Surrogate-model predictions

surrogate r²SCAN predicts that diffusion of the C_O-V_O complex in corundum Al2O3 in R-3c (q=+2) has a migration barrier of 2.62 eV. ML-estimated r²SCAN predicts that Pd migration by the interstitial mechanism in GeO2 in P3121 (α-quartz, charge +1) has a migration barrier of 0.49 eV.